Learned estimates of DFT results for real and hypothetical materials (not first-principles results).

Within an ML model of the study of adsorption in HSE06 (starting from r2SCAN's structures), the (01-12) surface of CsTh2Sb3 [P-3m1] is found to have an E<sub>ad</sub> of N using HSE06 of -0.40 eV.
Within ML-r2SCAN+rVV10, N<sub>7</sub>Si<sub>4</sub>SrY [#186] is found to have an effective mass (holes) of 1.86 m₀.